A machine-learned model estimated all of the following values to approximate the stated functional; they are not calculations or measurements. Some random noise has been added.

Estimated dopant segregation energy (best interface site relative to the semiconductor interior, negative if the interface is preferred) for the Ti5Ge3/Ge(001) heterointerface hosting an interstitial Cl atom (remark: an idealized interface) (surrogate r2SCAN): -2.3 eV.
The interfacial segregation energy (energy at the preferred interface site, taking the semiconductor interior as zero) for the Be-on-Si substitution at the interface that Si(001) forms with Ti3Sb (relaxed from COD 1531827) (remark: an idealized interface), according to surrogate r2SCAN, is -2.2 eV.
Property: interface segregation energy (referenced to the dopant inside the semiconductor, negative if the best interface site attracts it); system: interstitial Mn at the Si(001) face beneath a layer of VIr (remark: an idealized interface); surrogate r2SCAN value: -2.3 eV.
Checked the surrogate r2SCAN segregation energy (energy change on moving the dopant from inside the semiconductor to its most stable interface site) for interstitial Ti at the interface of Ge(001) with an overlayer of Y (remark: an idealized interface) and got -2.9 eV.
For one O atom in an interstitial position in the interfacial region of IrSn (relaxed from COD 1522618)/Si(001) (remark: an idealized interface), we find the surrogate r2SCAN bulk-to-interface transfer energy (dopant energy at the best interface site minus that in the semiconductor) to be -1.1 eV.
Next is the PdSn/Si(111) interface with Be on the Si sublattice (remark: an idealized interface), where surrogate r2SCAN puts the segregation energy (minimum dopant energy over interface sites minus its energy within the semiconductor) at -1.5 eV.
With exchange and correlation described by surrogate r2SCAN, the segregation energy per dopant atom for an extra W atom between lattice sites where Pd2Si meets Ge(111) (remark: an idealized interface) is about -2.7 eV.
Modelling substitutional N on the Si site located at the Si(001)/WC (WC type) boundary (remark: an idealized interface) with surrogate r2SCAN, one finds that the dopant segregation energy (best interface site relative to the semiconductor interior, negative if the interface is preferred) is -2.9 eV.
In the surrogate r2SCAN description of a single B interstitial located at the SiGe(110)/Hf5Si3 boundary (remark: an idealized interface), the interfacial segregation energy (energy at the preferred interface site, taking the semiconductor interior as zero) is -3.6 eV.
With the surrogate r2SCAN functional, the dopant segregation energy (best interface site relative to the semiconductor interior, negative if the interface is preferred) for the SrGe/Si(110) heterointerface hosting a single Sb atom replacing Si (remark: an idealized interface) works out to -1.7 eV.
Modelling a substitutional As atom at the interface between TiAl and Si(110) (remark: an idealized interface) with surrogate r2SCAN, one finds that the segregation energy (negative when the best interface site is more stable than a site inside the semiconductor) is about -1.2 eV.
We report the surrogate r2SCAN dopant segregation energy for an extra Sc atom between lattice sites at the SiGe(001) face beneath a layer of amorphous La0.6Sc0.4O1.5 (remark: an idealized interface; a learned potential made the glass) as -2.62 eV.
Within surrogate r2SCAN, the interface segregation energy (referenced to the dopant inside the semiconductor, negative if the best interface site attracts it) for Be substituting for Si at the junction of NiGe (MnP type) and SiGe(110) (remark: an idealized interface) comes to -0.77 eV.
For the minimum segregation energy (interface minus semiconductor interior, at the most favourable site) for substitutional S sitting between the Pt film and the Si(001) surface (remark: an idealized interface), the surrogate r2SCAN value is about -1.92 eV.
The segregation energy (negative when the best interface site is more stable than a site inside the semiconductor) that surrogate r2SCAN assigns to an extra Mn atom between lattice sites in the interfacial region of HfRu/Si(110) (remark: an idealized interface) is about -2.27 eV.
For an extra Cr atom between lattice sites at the junction of Cr (bcc) and SiGe(001) (remark: an idealized interface), surrogate r2SCAN gives the segregation energy (energy change on moving the dopant from inside the semiconductor to its most stable interface site) as -1.80 eV.
Note on an interstitial H atom where YS meets Si(111) (remark: an idealized interface): segregation energy with surrogate r2SCAN is about -1.23 eV.
